* Nb9FeC4N6 [Immm], (010) surface: ML-DFT-r2SCAN work function 3.34 eV
* HfThGaRhO7 [P21]: ML-DFT-r2SCAN static dielectric constant 20.1
* Ge4H8Br10O2 [P-1, triclinic]: ML-r2SCAN+rVV10 hole mass 1.55 m_e
* Fe3CoNi2 [P4/mmm, tetragonal]: ML-DFT-r2SCAN plasma frequency 6.67 eV
* junction between β-AlInxGa1−xO3 (x = 0.5) and β-(AlxGa1−x)2O3 (x = 0.75) on β-Ga2O3(−201): an ML model of a dielectric-dependent hybrid + SOC (remark: this method failed a lab check) hole barrier from the first layer into the second 0.62 eV
* NiAl (110) in contact with NaCl (110): ML-r2SCAN+rVV10 (remark: this method failed a lab check) work of separation 0.39 J/m²
* Li2SiTe3 [Pnma, orthorhombic], temperature: 300: ML-r2SCAN+rVV10 mean lattice thermal conductivity with one isotope of each element at 300 K by the Boltzmann equation in r2SCAN 0.95 W/(m K)
* interface between V3Ge and 4H-SiC (0001): ML-r2SCAN with HSE06 band edges (remark: this method failed a lab check) electron barrier 0.90 eV
* Rb2ScSi4O10F [P21/m, monoclinic]: ML-DFT-r2SCAN electronic permittivity 2.51
* ZnInAlO4 [Cmcm, orthorhombic], Cu_Zn defect: ML-DD-RSH-CAM (remark: further charges may be stable) transition level above valence band (0/-1) 4.31 eV
* amorphous As16Se62Ge22: ML-r2SCAN+D3 (remark: a learned potential made the glass) estimated gap without tail states 1.75 eV
* amorphous 34.2Al2O3-40.3SiO2-25.5GeO2 (mol%): ML-r2SCAN+rVV10 (remark: a learned potential made the glass) density 3.06 g/cm³
* amorphous 80.2HfO2-19.8Lu2O3 (mol%): ML-r2SCAN with HSE06's shift (remark: a learned potential made the glass; this method failed a lab check) estimated Tauc gap 5.49 eV
* Ni with N in solid solution (550 K): ML-DFT-r2SCAN free energy of segregation to grain boundaries -0.87 eV
* amorphous 69Sc2O3-31In2O3 (mol%): ML-DFT-r2SCAN (remark: a learned potential made the glass) static dielectric constant 19.0
* Cu2HfRuS5 [R3m, rhombohedral], (10-11)-oriented surface: ML-r2SCAN+rVV10 surface energy 0.80 J/m2
* junction between BaxSr1−xHfO3 (x = 0.5) and PbZrxHf1−xO3 (x = 0.75) on BaHf0.25Ge0.75O3(001): an ML model of a dielectric-dependent hybrid + SOC (remark: this method failed a lab check) hole barrier from the first layer into the second -1.18 eV
* Ti6V12Ga2FePd2Rh [I4/mmm, tetragonal]: ML-DFT-r2SCAN formation energy -0.28 eV/atom
* ScHf3N4 [Cmmm]: ML-DFT-HSE06 estimated band gap 0.00 eV
* Mg6ZnCdSe8 [P-4m2, tetragonal]: ML-DFT-r2SCAN electronic permittivity 4.67
* a-As36Sb24Se25Si15: an ML model of a learned potential density 4.57 g/cm³
* Y8CuZn2 [Cm, monoclinic]: ML-DFT-r2SCAN formation energy -0.12 eV/atom
* largely disordered Zr3Ir on amorphous Al2O3 with 7 O/nm² between them: ML-DFT-r2SCAN (remark: a learned potential made the glass; this method failed a lab check) effective work function 3.45 eV
* tetragonal Si3Ge (112) [diamond structure (110)] deposited on cubic CuBr (110): ML-r2SCAN+rVV10 (remark: this method failed a lab check) work of separation 1.36 J/m²